A fitted model's guesses for possibly hypothetical materials (not simulated directly):

ML-r2SCAN+rVV10 with HSE06 band edges predicts that monolayer GeSe on V(110) (remark: this method failed a lab check) has an n-type SBH of 1.02 eV.

ML-r2SCAN+rVV10 with HSE06 band edges predicts that 1L phosphorene in contact with Os(101̄0) (remark: this method failed a lab check) has an n-type SBH of 0.59 eV.

ML-r2SCAN+rVV10 with HSE06 band edges predicts that monolayer MoSi2N4 on TaN(100) (remark: this method failed a lab check) has an n-type SBH of -0.15 eV.

ML-r2SCAN+rVV10 with HSE06 band edges gives 1L GaSe in contact with Ta₂Se (remark: this method failed a lab check) an n-type SBH of 0.50 eV.

ML-r2SCAN+rVV10 with HSE06 band edges predicts that 1L Bi₂Se₃ in contact with PdBi₂ (remark: this method failed a lab check) has an n-type SBH of -0.83 eV.

ML-r2SCAN+rVV10 with HSE06 band edges gives monolayer MoSe2 on ZrC(100) (remark: this method failed a lab check) an n-type SBH of 0.34 eV.

ML-r2SCAN+rVV10 with HSE06 band edges predicts that 1L HfS₂ in contact with Ru(101̄0) (remark: this method failed a lab check) has an n-type SBH of 0.56 eV.

ML-r2SCAN+rVV10 with HSE06 band edges predicts that 1L InSe in contact with RuAl(110) (remark: this method failed a lab check) has an n-type SBH of 0.84 eV.

ML-r2SCAN+rVV10 with HSE06 band edges gives monolayer PtS2 on AuIn2(111) (remark: this method failed a lab check) an n-type SBH of 0.81 eV.

ML-r2SCAN+rVV10 with HSE06 band edges predicts that monolayer h-BN on HfSiS (remark: this method failed a lab check) has an n-type SBH of 3.63 eV.

ML-r2SCAN+rVV10 with HSE06 band edges predicts that 1L SnS₂ in contact with NbSe₂ (remark: this method failed a lab check) has an n-type SBH of 0.76 eV.

ML-r2SCAN+rVV10 with HSE06 band edges gives 1L MoSi₂N₄ in contact with CoSi₂(110) (remark: this method failed a lab check) an n-type SBH of 1.14 eV.

ML-r2SCAN+rVV10 with HSE06 band edges gives 1L MoSSe (S side down) in contact with TiN(100) (remark: this method failed a lab check) an n-type SBH of 0.14 eV.

ML-r2SCAN+rVV10 with HSE06 band edges gives 1L GaSe in contact with Ru(112̄0) (remark: this method failed a lab check) an n-type SBH of 1.04 eV.

ML-r2SCAN+rVV10 with HSE06 band edges gives monolayer SnSe on Rh(110) (remark: this method failed a lab check) an n-type SBH of 0.58 eV.

ML-r2SCAN+rVV10 with HSE06 band edges predicts that monolayer Sb2Te3 on Ru(0001) (remark: this method failed a lab check) has an n-type SBH of -0.26 eV.